Machine-learning estimates, not calculations

Nb(110) (Im-3m) on a Zr2Se(100) (Pnnm) substrate | ML-estimated r²SCAN+rVV10 | work of separation per unit area 2.87 J m⁻²
P63/mmc PtSb(10-10) on R-3m GaGeTe(0001) | ML-estimated r²SCAN+rVV10 (remark: this method failed a lab check: work of separation) | work of separation per unit area 0.25 J m⁻²
CoGe(001) (C2/m) on a TaIr3(110) (Pm-3m) substrate | ML-estimated r²SCAN+rVV10 | work of separation per unit area 5.07 J m⁻²
SnSe2(0001) (P-3m1) on an YPO4(100) (I41/amd) substrate | ML-estimated r²SCAN+rVV10 | work of separation per unit area 0.28 J m⁻²
ThGe(100) (Fm-3m) on an YSi2(001) (I41/amd) substrate | ML-estimated r²SCAN+rVV10 | work of separation per unit area 1.87 J m⁻²
Ca3PN(110) (Pm-3m) on an AgSbF6(110) (Ia-3) substrate | ML-estimated r²SCAN+rVV10 | work of separation per unit area 2.2 J m⁻²
In(101) bonded to Nb2O5(110) (B-type pentoxide structure) | ML-estimated r²SCAN+rVV10 (remark: this method failed a lab check: a work of adhesion's change between two substrates) | interface separation energy 0.8 J m⁻²
GeSb2Te4(0001) (R-3m) on a B(10-11) (R-3m) substrate | ML-estimated r²SCAN+rVV10 | work of separation per unit area 1.73 J m⁻²
Ibam Ba2ZnAs2(010) on F-43m YPtSb(100) | ML-estimated r²SCAN+rVV10 | work of separation per unit area 1.3 J m⁻²
Pm-3m Ni3Si(100) on Cmcm Pd3Te2(010) | ML-estimated r²SCAN+rVV10 | work of separation per unit area 3.12 J m⁻²
In(101) bonded to CdF2(111) (fluorite structure) | ML-estimated r²SCAN+rVV10 (remark: this method failed a lab check: a work of adhesion's change between two substrates) | interface separation energy 0.57 J m⁻²
Pm-3m YPd3(100) on I4/m Ba2CaWO6(110) | ML-estimated r²SCAN+rVV10 (remark: this method failed a lab check: work of separation) | work of separation per unit area 2.16 J m⁻²
Pt(110) (Fm-3m) on a Hf(0001) (P63/mmc) substrate | ML-estimated r²SCAN+rVV10 | work of separation per unit area 6.6 J m⁻²
Mn2Au(001) (I4/mmm) on a NiTe2(0001) (P-3m1) substrate | ML-estimated r²SCAN+rVV10 | work of separation per unit area 1.91 J m⁻²
ScAl3(110) (Pm-3m) on an YSF(10-10) (P63/mmc) substrate | ML-estimated r²SCAN+rVV10 (remark: this method failed a lab check: work of separation) | work of separation per unit area 1.2 J m⁻²
Co(100) (Fm-3m) on a NiSi3P4(100) (I-42m) substrate | ML-estimated r²SCAN+rVV10 (remark: this method failed a lab check: work of separation) | work of separation per unit area 3.37 J m⁻²